1. tantalum diboride (TaB2) (Fddd): ML-r²SCAN worst-axis ρ0λ 7.9 ×10⁻¹⁶ Ω m²
2. Li3Nb2W3 (Pmm2): ML-r²SCAN worst-axis ρ0λ 48.8 ×10⁻¹⁶ Ω m²
3. Ni4Cu3Sn (I4/mmm): ML-r²SCAN worst-axis ρ0λ 11.8 ×10⁻¹⁶ Ω m²
4. Y2ZrSc2TiSi8Ni6 (Fddd): ML-r²SCAN worst-axis ρ0λ 35.2 ×10⁻¹⁶ Ω m²